ML estimates for known or invented materials (not calculations)

ML-r²SCAN+rVV10 run on amorphous Zr25Se75 (remark: a learned potential made the glass) finished: mean bond length = 2.510 Å
ML-r²SCAN+rVV10 run on amorphous Zr50Ti34La16 oxide (remark: a learned potential made the glass) finished: mean bond length = 2.152 Å
ML-r²SCAN+rVV10 run on amorphous Al54Si40P6 oxide (remark: a learned potential made the glass) finished: mean bond length = 1.711 Å
ML-r²SCAN+rVV10 run on Sb18As22Ge18Al42 glass (remark: a learned potential made the glass) finished: mean bond length = 2.528 Å
ML-r²SCAN+rVV10 run on amorphous Ti76Si24 oxide (remark: a learned potential made the glass) finished: mean bond length = 1.859 Å
ML-r²SCAN+rVV10 run on amorphous Hf62La29Al9 oxide (remark: a learned potential made the glass) finished: mean bond length = 2.214 Å
ML-r²SCAN+rVV10 run on amorphous Fe oxynitride with 77% N (remark: a learned potential made the glass) finished: mean bond length = 2.220 Å
ML-r²SCAN+rVV10 run on 64Nb2O5-36La2O3 glass (mol%) (remark: a learned potential made the glass) finished: mean bond length = 2.205 Å